Q: What does ML-r2SCAN+rVV10 give for AcMg3P3 in R-3?
A: The effective mass of holes is 0.78 m₀.

Q: What does ML-r²SCAN give for GeRu2O6 in Pmn21, #31?
A: The static k value is 22.5.

Task: estimate the ML-HSE06 result for PbVPa2O8 in Cmmm.
Answer: predicted band-gap energy 1.62 eV

Task: estimate the ML-r2SCAN+rVV10 result for the AlAg6Y2 (0001) surface in P-3m1, #164.
Answer: electron work function 3.91 eV

Q: What does ML-r2SCAN+rVV10 give for HfSnGe2C2O8 in C2/c?
A: The effective mass of holes is 2.94 m₀.

Task: estimate the ML-r2SCAN+U+rVV10 result for Co3NiO8 in R-3m, #166.
Answer: predicted band-gap energy 1.30 eV

Q: What does ML-r2SCAN+U give for Ba and Y on each other's sites in BaY2Mn2O7 in I4/mmm (charge: 0)?
A: The E_f (close antisite pair) is 1.59 eV.

Task: estimate the ML-r2SCAN+rVV10 result for PaHgPbBr6 in P-1, #2.
Answer: ΔE_f -1.21 eV atom⁻¹